Neural-network predictions for materials that may not exist (not simulated directly)

Crystal	Symmetry	System	Theory	Remark	Result
glassy 83SiO₂-17Ta₂O₅ (mol%)	-	-	ML-r²SCAN+rVV10	a learned potential made the glass	ΔEf -2.98 eV per atom
Np₅SbSe₅ (010)	Cm	-	ML-r²SCAN	-	E_surf 0.68 J m⁻²
GeV₃O₉	R3	-	ML-r²SCAN+U	-	effective mass of holes 10.2 m_0
Hf (hafnium metal)	P6₃/mmc	dilute Si dopant	ML-r²SCAN	-	dissolution energy from the elemental solute -0.59 eV
BaZr₀.₅Sn₀.₅O₃/KTaO₃ heterojunction on AgNbO₃(001)	-	-	an ML model of a dielectric-dependent hybrid + SOC	this method failed a lab check	CBM of KTaO₃ relative to BaZr₀.₅Sn₀.₅O₃ -2.74 eV
Cu₂P₁₁Au	P1	-	ML-r²SCAN	-	conduction-band effective mass 0.52 m_0
Na₅UTi₄Tl₃O₁₅ (101̄2)	P3	-	ML-r²SCAN	-	E_surf 0.61 J m⁻²
Na₀.₅Ag₀.₅TaO₃/SrZr₀.₅Sn₀.₅O₃ heterojunction on PrScO₃(001)	-	-	an ML model of a dielectric-dependent hybrid + SOC	this method failed a lab check	CBM of SrZr₀.₅Sn₀.₅O₃ relative to Na₀.₅Ag₀.₅TaO₃ 2.26 eV
glassy 73.3SiO₂-24.2Al₂O₃-2.5MgO (mol%)	-	-	ML-r²SCAN	a learned potential made the glass	formation energy E_f -2.97 eV per atom
HfZr₃C₄ (hafnium zirconium carbide)	R3̄m	neutral carbon vacancy, C-rich growth conditions	ML-r²SCAN	-	defect formation energy 0.95 eV
Cr-V compound CrV₃	P6₃/mmc	-	ML-r²SCAN	-	estimated band gap Eg 0.00 eV
Cr₅Fe₇Bi₇Pd₇O₅₁	Amm2	-	ML-r²SCAN+U	-	modulus of rigidity 64 GPa